ML-r²SCAN with HSE06 band edges predicts that the BP(110)/VCo2Ga interface (remark: this method failed a lab check) has a φ_Bn of 1.29 eV. ML-r²SCAN with HSE06 band edges predicts that the 6H-SiC(0001)/ScGa interface (remark: this method failed a lab check) has a φ_Bn of 0.93 eV. ML-r²SCAN with HSE06 band edges gives VP on N-terminated diamond(111) (remark: this method failed a lab check) a φ_Bn of 1.63 eV. ML-r²SCAN with HSE06 band edges predicts that the Si(100)/ScAg4 interface, with interfacial Ir (remark: this method failed a lab check) has a φ_Bn of 0.27 eV. ML-r²SCAN with HSE06 band edges gives Ta3B4 on 6H-SiC(0001) (remark: this method failed a lab check) a φ_Bn of 0.69 eV. ML-r²SCAN with HSE06 band edges predicts that Sc5Si3 on 3C-SiC(001) (remark: this method failed a lab check) has a φ_Bn of 0.25 eV. ML-r²SCAN with HSE06 band edges predicts that the β-Ga2O3(-201)/Cr3Si interface (remark: this method failed a lab check) has a φ_Bn of 0.08 eV. ML-r²SCAN with HSE06 band edges predicts that the GaAs(100)/ScRu interface (remark: this method failed a lab check) has a φ_Bn of 0.40 eV.